Values estimated by a neural network for possibly hypothetical materials:

When C2 Cr1 Te5 [P-3m1, trigonal] is calculated with ML-r2SCAN+rVV10, the ΔH_f is 0.1 eV per atom.
When Ag2 Hg1 S2 Se2 Sn1 [P1, triclinic] is calculated with ML-r2SCAN+rVV10, the modulus of rigidity (G) is 12 GPa.
When Pd(111) (Fm-3m) on top of Sc2O2S(0001) (P63/mmc) is calculated with ML-r2SCAN+rVV10 (remark: this method failed a lab check), the work of separation W_sep is 1.2 J/m².
When Mn substituting for Rh in spinel ZnRh2O4 is calculated with ML-HSE (remark: further charges may be stable), the donor level (+/0) above E_v is 0.7 eV.
We ran ML-r2SCAN+rVV10 on melt-quenched amorphous Si0.67N0.11H0.22 (ρ = 2.355 g/cm³) (remark: a learned potential made the glass) and found that its modulus of elasticity is 108 GPa.
We ran ML-r²SCAN on Zn7HfPO4N5 [Cc] and found that its ion-clamped dielectric constant is 4.8.
We ran ML-r2SCAN with HSE06 band edges on W5Si3 on Ga2AsP(001) (remark: this method failed a lab check) and found that its Schottky barrier height for electrons is 1.1 eV.
When crystalline Zr3Sc on amorphous HfO2 is calculated with ML-r²SCAN (remark: a learned potential made the glass; this method failed a lab check), the effective work function is 3.5 eV.
When Mg1 N2 Th1 [P3m1, trigonal] is calculated with ML-r²SCAN, the ε(0) is 25.
When the Nb–Cr antisite pair in C3 Cr2 Nb1 Ti1 [R-3m, rhombohedral] (charge: 0) is calculated with ML-r²SCAN, the close anti-site pair energy is 0.8 eV.
We ran an ML model of a dielectric-dependent hybrid with spin–orbit coupling on the CaHfO3–K0.5Ag0.5SbO3 heterointerface, coherently strained to (001)-oriented K0.5Ag0.5SbO3 (remark: this method failed a lab check) and found that its E_c(K0.5Ag0.5SbO3) - E_c(CaHfO3) is -4.0 eV.
We ran ML-GGA-PBEsol on In1 Ru1 [P6/mmm, hexagonal] and found that its bulk modulus B_0 is 149 GPa.
We ran ML-r2SCAN+rVV10 on a (0001)-oriented Cd1 Sb4 Te4 surface [P-3m1, trigonal] and found that its surface energy γ is 0.2 J/m².
When PtSe2(0001) (P-3m1) on top of MnPd(001) (P4/mmm), coincidence cell 2 is calculated with ML-r2SCAN+rVV10 (remark: this method failed a lab check), the work of separation W_sep is 1.7 J/m².
When F substituting for Se in B1 Cu1 S1 Se1 [Cc, monoclinic] (at the defect's most favorable μ limit) is calculated with ML-r2SCAN with HSE06 band edges (remark: further charges may be stable), the defect formation energy with E_F halfway between the VBM and CBM is 2.2 eV.
When a (0001)-oriented C1 Co2 Mg2 surface [P-3m1, trigonal] is calculated with ML-RPBE, the H adsorption energy (RPBE) is -0.4 eV.
When two-layer HfGeTe4 is calculated with ML-r2SCAN+rVV10 (remark: this method failed a lab check), the ideal work of separation is 0.35 J/m².
We ran ML-r2SCAN+rVV10 with HSE06 band edges on monolayer ZrS2 on Ni(100) (remark: this method failed a lab check) and found that its Schottky barrier height for electrons is 0.5 eV.
We ran ML-r²SCAN on Ag3 B2 Ga3 Hg6 Se15 [Pccn, orthorhombic] and found that its ΔH_f is -0.3 eV per atom.
We ran ML-r²SCAN on Cu1 Er2 K1 Rh2 Tc4 [P3m1, trigonal] and found that its intraband plasma frequency is 3.6 eV.
We ran ML-r2SCAN+rVV10 on single-layer ZrNCl on an In(001) electrode and found that its work of separation without relaxation is 0.3 J/m².
When the Sr vacancy in Bi4 Ca2 Sr3 [P21/c, monoclinic] is calculated with ML-r2SCAN+rVV10 with HSE06 band edges (remark: further charges may be stable), the acceptor level (0/-) above E_v is 0.0 eV.
When O vacancy diffusion in O5 Sb2 [C2/c, monoclinic] (ion charge: -2, path: the easiest) is calculated with ML-r2SCAN on a learned potential's paths, the migration energy barrier is 1.2 eV.
When BiTi3O [Pm-3m] is calculated with ML-r2SCAN+rVV10, the bulk modulus B_0 is 130 GPa.
When the neutral W vacancy in Fe4 Pt5 W1 [P4/mmm, tetragonal] (at the W-rich extreme) is calculated with ML-r²SCAN, the defect formation energy is 1.2 eV.
We ran ML-r²SCAN on a (100)-oriented Ca1 O1 surface [F-43m, cubic] (from the bulk band edges) and found that its IP is 4.1 eV.
When c-BN(110) contacted by YRh5 is calculated with ML-r²SCAN, the interfacial energy γ is 2.9 J/m².
We ran ML-r2SCAN with HSE06 band edges on ZrMo2 on GaN(000-1) (remark: this method failed a lab check) and found that its Schottky barrier height for electrons is 0.5 eV.
When amorphous Ti52Si36Ag12 oxide is calculated with ML-HSE (remark: a learned potential made the glass), the estimated band gap including tail states is 4.0 eV.
We ran ML-r²SCAN on melt-quenched amorphous ZnO-SnO2-Al2O3-WO3 (molar ratio 53.5:31:7:8.6) (remark: a learned potential made the glass) and found that its static dielectric constant ε_0 is 14.
We ran ML-r2SCAN+rVV10 on bilayer Pt2SbTe2 (remark: this method failed a lab check) and found that its ideal work of separation is 0.56 J/m².
We ran ML-GGA-PBEsol on As3 Ni3 Pd4 Sn3 [I4/mmm, tetragonal] and found that its modulus of rigidity (G) is 39 GPa.